The following values are all machine-learning estimates of the named functional's results, rather than calculations or measurements. Some random noise has been added.

Applied to one Sb atom in place of a host Si atom at the junction of VRh and Si(001) (remark: an idealized interface), ML-estimated r2SCAN gives the interfacial segregation energy (energy at the preferred interface site, taking the semiconductor interior as zero) as -0.77 eV.
Question: For the CaSi/Si(110) interface with a substitutional N atom (remark: an idealized interface), what is the interfacial dopant segregation energy in ML-estimated r2SCAN? Answer: -1.8 eV.
The value we adopt for the ML-estimated r2SCAN work of separation of the In(101)/tetragonal zirconia-type HfO2(101) interface after the addition of 6.2 atoms/nm² of H (remark: not checked against measurements) is 0.1 J/m².
Result for an extra W atom between lattice sites at the boundary between Ge(001) and a film of MgGa2 (relaxed from COD 1523559) (remark: an idealized interface), ML-estimated r2SCAN level, best-site segregation energy: -2.66 eV.
The ML-estimated r2SCAN+rVV10 data give the work of separation (relaxed separated slabs minus the joined interface, per unit area, with the impurity on its preferred side) for the Sn(100)/GaN(10-10) (wurtzite structure) boundary decorated with B at 6.1 atoms per nm² (remark: this method failed its lab check) as about 1.3 J/m².
The ML-estimated r2SCAN prediction for the relaxed separation work (lower of the values for leaving the impurity on the film or on the substrate) of the Sn(100)/β-gallia-type Ga2O3(100) interface after the addition of Zr at a dose of 8.9e14 cm^-2 (remark: not checked against measurements) is about 2.01 J/m².
The table lists the ML-estimated HSE06 interstitial trapping energy (energy before capture minus energy after, neutral charge states throughout) for the Ta interstitial held at a single In2V defect in Ge (Fd-3m) as 2.06 eV.
